Estimates for ideal, clean interfaces

monoclinic Ta6S(001) grown on monoclinic ScTaO4(010) by ML-predicted r²SCAN+rVV10 (remark: this method failed a lab check: work of separation) -> work of separation 1.89 J/m²
orthorhombic CoB(210) grown on hexagonal Mg(0001) by ML-predicted r²SCAN+rVV10 -> work of separation 2.59 J/m²
B-ended Ta2B(001)/Na(110) interface by ML-predicted r²SCAN+rVV10 (remark: this method has passed no lab check, and failed one on pairs that react) -> work of separation 1.49 J/m²
tetragonal MoO2(101) grown on oP10-CrB4(100) by ML-predicted r²SCAN+rVV10 -> work of separation 3.48 J/m²
tetragonal AlInAs2(001) [zincblende (100)] grown on tetragonal SnF4(001) by ML-predicted r²SCAN+rVV10 -> work of separation 0.59 J/m²
α-Pt2Si(101) grown on tetragonal Sr4P2O(001) by ML-predicted r²SCAN+rVV10 (remark: this method failed a lab check: work of separation) -> work of separation 1.6 J/m²
cubic TiRu(110) grown on tetragonal FePd(001) by ML-predicted r²SCAN+rVV10 -> work of separation 4.7 J/m²
trigonal CaZn2As2(0001) grown on tetragonal ZrO2(001) by ML-predicted r²SCAN+rVV10 -> work of separation 0.84 J/m²
B2 VTc(111) grown on trigonal MgO2H2(0001) by ML-predicted r²SCAN+rVV10 (remark: this method failed a lab check: work of separation) -> work of separation 0.9 J/m²
cubic TmAu(100) grown on L12 NbIr3(100) by ML-predicted r²SCAN+rVV10 -> work of separation 4.51 J/m²
hexagonal YGa2(10-11) grown on orthorhombic SnS(100) by ML-predicted r²SCAN+rVV10 (remark: this method failed a lab check: work of separation) -> work of separation 0.79 J/m²
Pm-3m LiTl(111) on Fm-3m Al(111) by ML-predicted r²SCAN+rVV10 -> work of separation 1.22 J/m²
cubic LiZn(100) grown on tetragonal CdSiAs2(110) by ML-predicted r²SCAN+rVV10 (remark: this method failed a lab check: work of separation) -> work of separation 1.28 J/m²
tetragonal HfH2(112) grown on rock-salt NdSb(100) by ML-predicted r²SCAN+rVV10 -> work of separation 1.49 J/m²
hexagonal Re(0001) grown on tetragonal Zr2Si(101) by ML-predicted r²SCAN+rVV10 -> work of separation 4.02 J/m²
L21 Co2MnAl(110) grown on cubic BaSe(100) by ML-predicted r²SCAN+rVV10 (remark: this method failed a lab check: work of separation) -> work of separation 0.94 J/m²
I4/mmm HfH2(101) on P63/mmc MgMoN2(10-12) by ML-predicted r²SCAN+rVV10 (remark: this method failed a lab check: work of separation) -> work of separation 3.04 J/m²
cubic ZrO2(110) grown on orthorhombic MoO3(100) by ML-predicted r²SCAN+rVV10 -> work of separation 0.66 J/m²
cubic V3Sn(100) grown on fcc Pd(110) by ML-predicted r²SCAN+rVV10 -> work of separation 4.5 J/m²
cubic Co2MnGa(100) grown on tetragonal Mo2B(001) by ML-predicted r²SCAN+rVV10 -> work of separation 5.98 J/m²
tetragonal CoPt(001) grown on cubic ScPdSb(110) by ML-predicted r²SCAN+rVV10 (remark: this method failed a lab check: work of separation) -> work of separation 2.99 J/m²
P63/mmc Zr(0001) on Cc Ga2Se3(010) by ML-predicted r²SCAN+rVV10 (remark: this method failed a lab check: work of separation) -> work of separation 2.45 J/m²
orthorhombic ZnSb(100) grown on PbFCl-type NdOCl(001) by ML-predicted r²SCAN+rVV10 -> work of separation 0.28 J/m²
Cmcm NbB(010) on I4/mcm Ni2B(101) by ML-predicted r²SCAN+rVV10 -> work of separation 5.27 J/m²
hexagonal Ti(0001) grown on D0a TaNi3(001) by ML-predicted r²SCAN+rVV10 -> work of separation 5.23 J/m²
tetragonal TiAl3(001) grown on scheelite-type CaZnF4(001) by ML-predicted r²SCAN+rVV10 (remark: this method failed a lab check: work of separation) -> work of separation 1.21 J/m²
fcc Al(110) grown on cubic ZnGa2O4(100) by ML-predicted r²SCAN+rVV10 (remark: this method failed a lab check: work of separation) -> work of separation 2.39 J/m²
P63/mmc Ti2InN(0001) on C2/c CaGa4O7(100) by ML-predicted r²SCAN+rVV10 (remark: this method failed a lab check: work of separation) -> work of separation 3.74 J/m²
δ-NbN(100) grown on marcasite-type CuSe2(101) by ML-predicted r²SCAN+rVV10 -> work of separation 1.66 J/m²
tetragonal NbAs(001) grown on tetragonal LaCuOS(001) by ML-predicted r²SCAN+rVV10 (remark: this method failed a lab check: work of separation) -> work of separation 2.46 J/m²
cubic YSb(100) grown on cubic DyH2(111) by ML-predicted r²SCAN+rVV10 -> work of separation 1.23 J/m²
Pa-3 CuS2(110) on Pbam Ca2SnO4(010) by ML-predicted r²SCAN+rVV10 (remark: this method failed a lab check: work of separation) -> work of separation 1.14 J/m²